Within ML-r2SCAN meta-GGA, monoclinic Ce1 O6 Pa1 Sr2 (P21/c) is found to have an effective mass of electrons of 9 m_e. Within ML-r²SCAN+rVV10 with HSE06 band edges, single-layer h-BN in contact with Ti3C2Cl2 (remark: this method failed a lab check) is found to have a Schottky barrier height for electrons of 3.6 eV. Within ML-r²SCAN+U and HSE06, cubic Cs2 F9 K1 Mo2 (I-43m) is found to have a static relative permittivity of 6.3. Within ML-r2SCAN meta-GGA, orthorhombic Al2 Cu1 Ni3 (Pmc21) is found to have a free-carrier plasma frequency of 4.4 eV. Within ML-r²SCAN+rVV10 with HSE06 band edges, cubic Si (110) with a hexagonal CuAlO2 (10-10) overlayer, fit 3 is found to have a hole barrier from CuAlO2 into Si of -1.3 eV. single-layer WSe2 in contact with NbSe2 was studied in ML-r²SCAN+rVV10, where its work of adhesion W_adh for rigid separation equals 0.3 J m⁻². Within ML-r2SCAN meta-GGA, a cubic In1 Ni1 Sc2(111) slab (Fm-3m) is found to have a surface energy of 1.3 J m⁻². Sn on Tl's site in TlGaF6 (R-3) was studied in ML-HSE06 hybrid DFT (remark: further charges may be stable), where its donor level (+/0) above Ev equals 4.6 eV. I4/mmm WSi2(001) on Pna21 BiInO3(100) was studied in ML-r²SCAN+rVV10 with HSE06 band edges (remark: this method failed a lab check), where its Schottky barrier height for electrons equals 1.4 eV. glassy P9Se73Te18 was studied in ML-r²SCAN with HSE06's shift (remark: a learned potential made the glass; this method failed a lab check), where its estimated Tauc-plot optical bandgap equals 1.1 eV. Within ML-r²SCAN+rVV10, orthorhombic Au1 Rb1 S2 Zn1 (Cccm) is found to have an E_form of -0.9 eV per atom. a trigonal O8 P2 Pr1 Sc1(01-12) slab (P-3m1) was studied in ML-r2SCAN meta-GGA, where its surface energy equals 0.7 J m⁻².